Machine-learning estimates, not calculations

Crystal, Symmetry, System, Functional, Remark, Result
diamond cubic Si, Fd-3m, Au on the Si sublattice in the first coordination shell of the Pd_Si substitutional defect, estimated HSE06, -, charge-conserving binding energy for Au_Si(0) + Pd_Si(0) → Au_Si–Pd_Si(0) 1.51 eV
monoclinic ZrO2, P21/c, C_O substitutional defect paired with a single W atom replacing Zr at nearest-neighbour distance, surrogate HSE06, shallow levels aren't counted, thermodynamic charge transition level (0/-1) from the valence band 4 eV
monoclinic HfO2, -, Mg at a site normally held by Hf and the Si-on-O substitution side by side, ML-HSE06, -, binding energy of the pair in charge state +4 4.28 eV
HfZrO4, Pc, "Mn substituting for Hf in the first coordination shell of the F-on-O substitution, an ordered alloy", estimated HSE06, -, pair binding energy (F_O(+1) + Mn_Hf(-2) → F_O–Mn_Hf(-1)) 0.63 eV
MgO, Fm-3m, "Pd migration by the interstitial mechanism, rock-salt, charge +1", ML-estimated r2SCAN, -, migration energy 0.43 eV
β-Si3N4, P63/m, Al on Si's site next to O on N's site, estimated HSE06, -, "complex binding energy, Al_Si(-1) + O_N(-1) → Al_Si–O_N(-2) -0.38 eV"
"In0.5Ga0.5As, with In and Ga in alternate (001) planes (the real alloy is mostly random)", -, complex of the W-on-Ga substitution and the Ge_Ga substitutional defect at nearest-neighbour separation, ML-predicted HSE06, -, neutral-state association energy -0.27 eV
ZB GaAs, -, La_Ga-Sb_Ga pair, ML-predicted HSE06, -, binding energy (positive if they attract) (Fermi level at the valence band's top) 0.01 eV
BeO, P63mc, "vacancy-mediated Zr diffusion, wurtzite, on Be's site, paired with a vacancy of Be, charge 0", surrogate r2SCAN, -, kinetic barrier to long-range diffusion 2.97 eV
zinc-blende InP, -, K_In-Sn_In pair, estimated HSE06, -, reaction energy gain for K_In(-1) + Sn_In(+1) → K_In–Sn_In(0) 0.49 eV
h-BN, P63/mmc, arsenic in place of one nitrogen atom next to a boron atom occupying a nitrogen site, ML-HSE06, shallow levels aren't counted, transition level above valence band (+2/+1) 0.52 eV
rutile (titanium dioxide), -, pair made of substitutional In on the Ti site and an interstitial vanadium atom, surrogate hybrid DFT (HSE06), shallow levels aren't counted, transition level above valence band (+2/+1) 2.01 eV